These calculated values have been blurred a little, so none is exact.

Approximate r²SCAN+rVV10 predicts the work per unit area to separate the interface into two free surfaces for rhombohedral PdCoO2(01-15) deposited on sillenite Bi12SiO20(100) (remark: this method failed a lab check: work of separation) to be 1.3 J/m^2.
Within approximate r²SCAN+rVV10, the work per unit area to separate the interface into two free surfaces for cubic HfC(100) deposited on fcc Cu(100) comes to about 2.7 J/m^2.
When P-3m1 Sc2C(0001) on R-3m PtCoO2(0001) is treated with approximate r²SCAN+rVV10, the work per unit area to separate the interface into two free surfaces is about 6.4 J/m^2.
Q: What is the approximate r²SCAN+rVV10 work per unit area to separate the interface into two free surfaces for tetragonal Hf3Si2(100) deposited on hexagonal Nb3Te4(10-10)? A: about 1.57 J/m^2.
In the approximate r²SCAN+rVV10 description of hexagonal AuSn(0001) deposited on rhombohedral Ga2O3(0001) (remark: this method failed a lab check: work of separation), the work per unit area to separate the interface into two free surfaces is 0.98 J/m^2.
The approximate r²SCAN+rVV10 functional places the work per unit area to separate the interface into two free surfaces for orthorhombic MgB7(010) deposited on orthorhombic BaH2(100) at about 0.72 J/m^2.
This section concerns rhombohedral Ti2O3(01-12) deposited on ferroelectric orthorhombic HfO2(210) (remark: this method failed a lab check: work of separation), whose work per unit area to separate the interface into two free surfaces in approximate r²SCAN+rVV10 is about 2.02 J/m^2.
Using approximate r²SCAN+rVV10, we find that the reversible work per unit area to separate the interface into two free surfaces for the Mg(0001)–CoSi(110) (FeSi type) interface is about 1.80 J/m^2.
Modelling α-Ta(110) deposited on cubic GaN(110) (remark: this method failed a lab check: work of separation) with approximate r²SCAN+rVV10, one finds that the work per unit area to separate the interface into two free surfaces is about 3.62 J/m^2.
The table lists the approximate r²SCAN+rVV10 reversible work per unit area to separate the interface into two free surfaces for the Mo(110)–TiN(001) (rock salt type) interface as about 2.6 J/m^2.
